Estimated by a model fitted to DFT

{"formula": "R-3m Y2C(10-14) on I4/mmm In(110)", "xc": "ML-predicted r2SCAN+rVV10", "ideal work of separation (W_sep) [J m⁻²]": 1.83}
{"formula": "ZrRu(110) on Cu15Si4(100)", "xc": "ML-predicted r2SCAN+rVV10", "ideal work of separation (W_sep) [J m⁻²]": 3.82}
{"formula": "Pnma TiB(101) on Pm-3m RuAl(100)", "xc": "ML-predicted r2SCAN+rVV10", "ideal work of separation (W_sep) [J m⁻²]": 6.51}
{"formula": "TiH2(101) on In6WO12(0001)", "xc": "ML-predicted r2SCAN+rVV10", "remark": "this method failed a lab check: work of separation", "ideal work of separation (W_sep) [J m⁻²]": 1.77}
{"formula": "Ti2GaN(0001) on Ti2AlC(0001)", "xc": "ML-predicted r2SCAN+rVV10", "ideal work of separation (W_sep) [J m⁻²]": 4.91}
{"formula": "Pm-3m FeRh(110) on P3121 IrGe4(10-11)", "xc": "ML-predicted r2SCAN+rVV10", "ideal work of separation (W_sep) [J m⁻²]": 2.81}
{"formula": "I4/mcm W5Si3(110) on P213 RuSi(110)", "xc": "ML-predicted r2SCAN+rVV10", "remark": "this method failed a lab check: work of separation", "ideal work of separation (W_sep) [J m⁻²]": 4.95}
{"formula": "Th(110) on AcH2(110)", "xc": "ML-predicted r2SCAN+rVV10", "ideal work of separation (W_sep) [J m⁻²]": 1.46}
{"formula": "Ag(110) on YB2(10-11)", "xc": "ML-predicted r2SCAN+rVV10", "ideal work of separation (W_sep) [J m⁻²]": 2.05}
{"formula": "Fd-3m Si(100) on Fd-3m Ge(100)", "xc": "ML-predicted r2SCAN+rVV10", "ideal work of separation (W_sep) [J m⁻²]": 2.23}
{"formula": "P63/mmc Tb(10-10) on Pm-3m LaCd(100)", "xc": "ML-predicted r2SCAN+rVV10", "ideal work of separation (W_sep) [J m⁻²]": 1.92}
{"formula": "P63/mmc Mg(10-11) on P63/mmc PdTe(10-10)", "xc": "ML-predicted r2SCAN+rVV10", "ideal work of separation (W_sep) [J m⁻²]": 1.6}